| Crystal | Space group | Case | Functional | Remark | Result |
|---|---|---|---|---|---|
| Na2SiGaGe4 | Cc | temperature: 300 | ML-DFT-r2SCAN | - | isotopically pure average lattice thermal conductivity at room temperature (r2SCAN, BTE) 1.2 W m⁻¹ K⁻¹ |
| CaZnNiF$_6$ | #102 | at 300 K | ML-r²SCAN+U | - | κ$_L$ (isotopically pure) 4 W m⁻¹ K⁻¹ |
| BaCaTa2O7 | Immm | - | ML-DFT-r2SCAN | - | electron band mass 0.6 m_e |
| tetragonal CuAl$_2$(110) on cubic Li$_2$AgSb(110) | - | - | ML-r²SCAN+rVV10 | this method failed a lab check | W$_{sep}$ 1.3 J m-2 |
| NaYCoWO$_6$ | #4 | - | ML-r²SCAN and HSE06 | - | ε$_s$ 17 |
| In0.0625Ga0.9375As/GaAs0.5625Sb0.4375 on InP(001) | - | - | ML-HSE06 with spin–orbit coupling | this method failed a lab check | conduction band offset ΔE$_c$ (positive if lower in In$_{0.0625}$Ga$_{0.9375}$As) 0.3 eV |
| a-Ti$_{0.66}$Al$_{0.34}$O$_{1.83}$ | - | - | ML-DFT-r2SCAN | a learned potential made the glass | zero-frequency dielectric constant 21 |
| La$_3$Pd$_{20}$Si$_6$ | #225 | - | ML-DFT-r2SCAN | - | ω$_p$ 2.9 eV |
| SrHf$_x$Ti$_{1-x}$O$_3$ (x = 0.5)/SrHf$_x$Ge$_{1-x}$O$_3$ (x = 0.25) on a (001) KTaO$_3$ substrate | - | - | an ML model of a dielectric-dependent hybrid with spin–orbit coupling | this method failed a lab check | valence band offset ΔE$_v$ (positive if lower in SrHf$_{0.25}$Ge$_{0.75}$O$_3$) -0.2 eV |
| Sr$_3$(BO$_3$)P | #194 | neutral B vacancy, B-rich | ML-DFT-r2SCAN | - | E$_f$ 8.6 eV |
| RbNb3W2O14 | P-3m1 | (0001) surface | ML-DFT-r2SCAN | - | ionization potential 6.7 eV |
| V$_4$Co$_2$AgPd | #59 | - | ML-DFT (LDA) | - | E$_{form}$ -0.1 eV/atom |